Estimates for ideal, clean interfaces

surrogate r²SCAN+rVV10 gives the C2/m Nb2Se(001)/Pm-3m thallium chloride (110) interface (remark: this method failed a lab check: work of separation) a separation work of 0.52 J m⁻².